{"compound": "BiP2O6F", "space_group": "P-1", "method": "ML-r2SCAN + spin-orbit coupling", "conduction spin splitting [meV]": 0.0}
{"compound": "Li4Cd3F10", "space_group": "I4/mmm", "method": "ML-DFT-r2SCAN", "electron mass (along c) [m_e]": 0.84}